The numbers that follow are not calculations or measurements: all are machine-learned estimates of what the specified method would give. Some random noise has been added.

For a system consisting of Mg at a site normally held by Si where ScPt3 meets Si(001) (remark: an idealized interface), the ML-r2SCAN bulk-to-interface transfer energy (dopant energy at the best interface site minus that in the semiconductor) is -2.8 eV.
The table lists the ML-HSE06 complex binding energy (sum of the two neutral formation energies minus that of the neutral pair) for the nearest-neighbour pair of substitutional Au on the Si site and F at a site normally held by O in HfSiO4 (I41/amd) as 6.2 eV.
The value we adopt for the ML-r2SCAN relaxed adhesion energy (work per area to split the interface, minimized over which surface keeps the impurity) of the Sn(100)/TiSi(001) (FeB structure) stack with 0.62 ML of B between the layers (remark: not checked against measurements) is 1.2 J/m².
For Ag(001)/rutile-type IrO2(101) with 6.1 atoms of S per square nanometre between film and substrate (remark: not checked against measurements), the ML-r2SCAN relaxed work of separation (cost per unit area of detaching the film, with the impurity on the more favourable face) is 0.89 J/m2.
With ML-HSE06, the trapping energy (energy released when the neutral cluster binds one more neutral interstitial) for the defect in Ge made by adding one Cl atom in an interstitial position to a vacancy with four Ga on neighbouring lattice sites is 5.2 eV.
For Zr substituting for Ti directly beside Pd on the Ti sublattice in TiO2 (P42/mnm) (remark: all defects neutral), ML-HSE06 gives the defect-defect binding energy as 0.09 eV.
For the Ta interstitial at the interface between GdSi2 and Si(001) (remark: an idealized interface), the segregation energy (final minus initial energy as the dopant leaves the semiconductor interior for the best interface site) at the ML-r2SCAN level of theory is -2.84 eV.
The relaxed work of separation (cost per unit area of detaching the film, with the impurity on the more favourable face) that ML-r2SCAN assigns to an interface holding 3.8e14 atoms/cm² of N between Pd(111) and rutile-type IrO2(110) (remark: not checked against measurements) is 1.4 J/m².
System: the Mo3Ge/Si(110) interface with one W atom in an interstitial position (remark: an idealized interface); functional: ML-r2SCAN; solute segregation energy (energy with the dopant at its preferred interface site less that with it in the semiconductor): about -2.7 eV.
Method: ML-r2SCAN; property: segregation energy (best interface site versus semiconductor bulk, negative values favour pile-up); structure: the Mn_i defect at the interface that Si(110) forms with TaV2 (relaxed from COD 1527465) (remark: an idealized interface); value: -4.4 eV.
The table lists the ML-r2SCAN segregation energy per dopant atom for a single Cl interstitial at the buried interface of YGe-covered Si(110) (remark: an idealized interface) as about -3.30 eV.
The ML-r2SCAN functional places the relaxed separation work for the Rh(001)/LaPO4(010) (monazite structure) interface after the addition of 9.3 atoms of H per square nanometre (remark: not checked against measurements) at 0.2 J/m2.
Based on ML-HSE06, the pair dissociation energy (energy needed to split the neutral pair into isolated neutral defects) for rutile TiO2 containing the O monovacancy and Mo at an interstitial site as nearest neighbours is estimated at about -0.09 eV.
The predicted work of separation (relaxed, with the impurity staying on whichever surface gives the lower energy) for the Ir(111)/CeO2(111) (fluorite structure) interface after the addition of C at a dose of 1.1e15 cm^-2 (remark: this method failed a lab check: a work of adhesion's change between two substrates), using ML-r2SCAN+rVV10, is 1.7 J/m².
ML-r2SCAN | a single Zr interstitial where amorphous Ga2O3 meets Si(001) (remark: an idealized interface; a learned potential made the glass) | segregation energy (final minus initial energy as the dopant leaves the semiconductor interior for the best interface site) | about -1.6 eV
At the ML-r2SCAN level, the minimum segregation energy (interface minus semiconductor interior, at the most favourable site) for a substitutional In atom located at the Si(111)/K (bcc) boundary (remark: an idealized interface) is -1.25 eV.
Q: What is the ML-HSE06 neutral-pair binding energy for an extra Mn atom between lattice sites and a single Al atom replacing Mg side by side in MgO? A: 2.2 eV.
Going by ML-HSE06, the binding energy for F at an interstitial site next to one B atom in place of a host Al atom in θ-Al2O3 (remark: all defects neutral) should be 1.24 eV.
